Crystal & Symmetry & System & Method & Remark & Result \\
\hline
orthorhombic TcTeO5 & No. 19 & - & ML-r2SCAN & - & G 25.5 GPa \\
cubic LiBr(110) deposited on tetragonal Na2HgO2(001) & - & - & ML-r2SCAN+rVV10 with HSE06 band edges & - & hole barrier from LiBr into Na2HgO2 -1.24 eV \\
amorphous Al44Si36Sr20 oxide & - & - & ML-HSE06 & a learned potential made the glass & predicted electronic gap counting tail states 5.40 eV \\
rhombohedral CdCl2(0001)/WO2(0001) (P63/mmc) interface & - & - & ML-r2SCAN+rVV10 & this method failed a lab check & interface separation energy 0.26 J m⁻² \\
hexagonal BaAgSb(0001) covered by cubic YMg(111) & - & - & ML-r2SCAN+rVV10 with HSE06 band edges & this method failed a lab check & n-type barrier height 0.30 eV \\
trigonal Cu2ScAlO4 & No. 164 & aluminum-site iron (Fe_Al) & ML-r2SCAN with HSE06 band edges & further charges may be stable & transition level ε(1+/0) measured from the VBM 0.44 eV \\
orthorhombic magnesium orthostannate & No. 62 & vacancy-mediated magnesium self-diffusion, ion charge: 2, path: the easiest & ML-HSE06 on a learned potential's paths & - & migration energy barrier 0.88 eV \\
amorphous silicon-arsenic-selenium (8 at.% Si, 17 at.% As and 75 at.% Se) & - & - & an ML model of a learned potential & - & specific mass 3.91 g/cm^3 \\
ErCuO2 & P63/mmc & - & ML-DD-r2SCANH with spin-orbit coupling & 4f levels left out & predicted E_g 4.56 eV \\
Li2Si & I4/mmm & neutral Si vacancy, Si-rich & ML-r2SCAN & - & E_form 1.10 eV \\
orthorhombic PtGeO4 & No. 65 & - & ML-DD-RSH-CAM with spin-orbit coupling & - & predicted E_g 2.65 eV \\
a-Sr22.8Si15.6Zn3.8O57.8 & - & - & ML-r2SCAN & a learned potential made the glass & ΔE_f -3.08 eV/atom \\
orthorhombic Ba3ScB24 & No. 47 & - & ML-r2SCAN & - & plasma frequency 2.74 eV \\
orthorhombic copper strontium tin selenide & No. 23 & - & ML-r2SCAN+rVV10 & - & effective hole mass 0.48 m_e \\
tetragonal cadmium diphosphide & No. 96 & phosphorus-site nitrogen (N_P), under the most favorable growth conditions for the defect & ML-r2SCAN with HSE06 band edges & further charges may be stable & midgap formation energy 1.74 eV \\
Co2Ni7Pt7 & P-6m2 & Pt migration by the vacancy mechanism, path: the easiest & ML-r2SCAN on a learned potential's paths & - & migration energy barrier 1.38 eV \\
stack of two Ta2NiS6 monolayers & - & - & ML-r2SCAN+rVV10 & this method failed a lab check & separation work 0.328 J m⁻² \\
cubic Y12Pd6Bi & No. 204 & - & ML-r2SCAN & - & formation enthalpy -0.67 eV/atom \\
Sr2MgCu6Se9 & P-43m & - & ML-r2SCAN, quasi-harmonic to first order & - & mean linear thermal expansion coefficient at 300 K from r2SCAN 11.7 10⁻⁶/K \\
YF3(001)/Cu(001) interface & - & - & ML-r2SCAN+rVV10 with HSE06 band edges & - & n-type barrier height 4.21 eV \\
GaAs0.0625Sb0.9375/InAs0.625P0.375 on InP(001) & - & - & ML-HSE06 + SOC & this method failed a lab check & hole barrier from GaAs0.0625Sb0.9375 into InAs0.625P0.375 0.84 eV \\
single-layer SnS2 contacted by Cu(110) & - & - & ML-r2SCAN+rVV10 & - & work of adhesion W_adh for rigid separation 4.36 J m⁻² \\
solid solution of beryllium in copper at a temperature of 800 K & - & - & ML-r2SCAN & - & intergranular segregation free energy -0.40 eV \\
rhombohedral C9H16ClNO5 & No. 148 & - & ML-HSE06 & - & predicted E_g 6.14 eV \\